{"compound": "ordered AgGa0.5Al0.5S2", "space_group": "No. 31", "method": "ML-DFT (r2SCAN)", "ε_inf": 5.64}
{"compound": "Cs2SnAs2 (cesium tin arsenide)", "space_group": "No. 72", "method": "ML-r2SCAN and r2SCAN+rVV10", "ε_inf": 5.85}
{"compound": "LiTlPtF6 (lithium thallium platinum fluoride)", "space_group": "No. 163", "method": "ML-hybrid DFT (HSE06)", "ε_inf": 2.58}
{"compound": "V3Si2O7", "space_group": "No. 12", "method": "ML-hybrid DFT (HSE06)", "ε_inf": 3.63}
{"compound": "GdCu2O4 (gadolinium copper oxide)", "space_group": "No. 88", "method": "ML-r2SCAN+U", "ε_inf": 6.99}
{"compound": "Sr2Co3O8 (strontium cobalt oxide)", "space_group": "No. 3", "method": "ML-r2SCAN+U and HSE06", "ε_inf": 5.61}
{"compound": "sodalite-type Al6Ca4O12S", "space_group": "No. 217", "method": "ML-DFT (r2SCAN)", "ε_inf": 2.63}
{"compound": "Al4SnS8 (aluminum tin sulfide)", "space_group": "No. 160", "method": "ML-DFT (r2SCAN)", "ε_inf": 6.08}
{"compound": "Rb4As2O7", "space_group": "P-1", "method": "ML-DFT (r2SCAN)", "high-frequency dielectric constant ε_∞ (r2SCAN)": 2.49}
{"compound": "FeCr4ScK2O16", "space_group": "No. 3", "method": "ML-r2SCAN+U and HSE06", "ε_inf": 3.47}
{"compound": "alpha-WLa2O6", "method": "ML-hybrid DFT (HSE06)", "ε_inf": 4.15}
{"compound": "NaBO3", "space_group": "No. 62", "method": "ML-DFT (r2SCAN)", "high-frequency dielectric constant ε_∞ (r2SCAN)": 2.30}
{"compound": "Se7H5LiMg5S", "space_group": "No. 2", "method": "ML-r2SCAN and r2SCAN+rVV10", "ε_inf": 4.10}
{"compound": "Ca2MgMoO6 (calcium magnesium molybdenum oxide)", "space_group": "No. 225", "method": "ML-DFT (r2SCAN)", "high-frequency dielectric constant ε_∞ (r2SCAN)": 4.47}
{"compound": "K2Pu2ZrSe6 (potassium plutonium zirconium selenide)", "space_group": "No. 12", "method": "ML-DFT (r2SCAN)", "high-frequency dielectric constant ε_∞ (r2SCAN)": 6.08}
{"compound": "Cd2VN3 (cadmium vanadium nitride)", "space_group": "No. 36", "method": "ML-DFT (r2SCAN)", "high-frequency dielectric constant ε_∞ (r2SCAN)": 8.4}